Estimates from a network trained on simulations for materials that may not exist (not simulated directly).

Calculations on Cs4HfV3InF24 [R-3] with ML-DFT-HSE06 yield an ε_inf of 2.15.
Calculations on O32 Se7 Te8 W1 [P1, #1] with ML-PBEsol+U yield an ε_inf of 4.60.